A machine-learned model estimated all of the following values to approximate the stated functional; they are not calculations or measurements. Some random noise has been added.

Applied to a defect pair in SiGe (F-43m) with Ca at a site normally held by Ge next to a single Be atom replacing Ge, ML-HSE06 gives the association energy (energy released on pairing, with all species neutral) as 1.2 eV.
Here the sequential binding energy (energy with which the preformed neutral cluster holds one further neutral interstitial) for Si (Fd-3m) containing a single Sc interstitial attached to a vacancy decorated with three In on adjacent substitutional sites is given by ML-HSE06 as about 1.7 eV.
Q: What is the ML-HSE06 defect-pair binding energy (all species neutral, positive for attraction) for substitutional Ru on the Ge site next to a vacancy on the Ge sublattice in SiGe? A: 1.6 eV.
For the pairwise binding energy for an interstitial Au atom adjacent to one Ta atom in place of a host Ge atom in SiGe (remark: all defects neutral), the ML-HSE06 value is 3.2 eV.
The cumulative binding energy for a vacancy with two In and two Sn on neighbouring lattice sites in Ge (Fd-3m) (remark: all defects neutral), according to ML-HSE06, is about 3.4 eV.
The ML-HSE06 result for the interstitial-to-cluster binding energy of an extra Mn atom between lattice sites trapped by a dopant-vacancy complex of composition SbV in Si (remark: all defects neutral) is 2.9 eV.
The ML-HSE06 functional places the binding energy (energy released when two neutral defects form a neutral pair) for O on the Si sublattice paired with one Cr atom in an interstitial position at nearest-neighbour distance in Si (Fd-3m) at 2.03 eV.
